Properties predicted by machine learning for materials that may not exist (not simulated directly).

With ML-DFT (r2SCAN), we obtain for intermetallic WMo4Al (space group #12) a formation energy of -0.1 eV/atom. Calculations on bilayer Sr3Si4O10(OH)2 with ML-r2SCAN+rVV10 (remark: this method failed a lab check) yield a work of separation of 0.33 J/m². With ML-DFT (r2SCAN), we obtain for the (11-20) surface of B6AsP5 (space group P3m1) (from the bulk band edges) an ionization potential of 5.2 eV. With ML-r2SCAN+rVV10, we obtain for intermetallic ScSnBi(010) surface (space group #63) a surface energy of 0.7 J/m2. With ML-r2SCAN+rVV10, we obtain for bilayer NIS (remark: this method failed a lab check) a work of separation of 0.23 J/m². Calculations on tetragonal silver tantalate(100) surface with ML-DFT (r2SCAN) yield a surface energy of 1.0 J/m2. Calculations on amorphous W-La-O (cation ratio W:La = 62:38) with ML-DFT (r2SCAN) (remark: a learned potential made the glass) yield a static dielectric constant of 14. With an ML model of a learned potential, we obtain for amorphous As69La31 oxynitride with 23% N a density of 4.9 g/cm³. With ML-DFT (r2SCAN), we obtain for Y2HfO5 (space group Pnma) a static dielectric constant of 16. With ML-DFT (r2SCAN), we obtain for Al and La on each other's sites in LaAl2 (space group Imma) (charge: 0) an energy to exchange two nearby atoms of 3.3 eV. Calculations on tetragonal magnesium fluoride (100) deposited on tetragonal iron trigallide (001) with ML-r2SCAN+rVV10 with HSE06 band edges yield a valence offset (film less substrate) of -6.6 eV. With ML-hybrid DFT (HSE06), we obtain for the (201) surface of Cd2AlPaO6 (space group P21/c) (from the bulk band edges) an ionization potential of 7.3 eV. With ML-DFT (r2SCAN), we obtain for the (112) surface of HfZr7Ti16Au8N8 (space group I4mm) a surface energy of 2.1 J/m2. Calculations on a neutral vacancy on the palladium sublattice in PdInSi2As4 (space group #146) (Pd-rich conditions) with ML-r2SCAN+rVV10 yield a formation energy of 1.8 eV. With ML-DFT (r2SCAN), we obtain for GeMo2O6 (space group #9) (T = 300 K) an isotopically pure lattice thermal conductivity of 19 W/(m K). Calculations on amorphous Zr18.1Si9.6Al9.3Hf1.5O39.3N22.1 with ML-r2SCAN+rVV10 (remark: a learned potential made the glass) yield a formation energy of -2.6 eV/atom.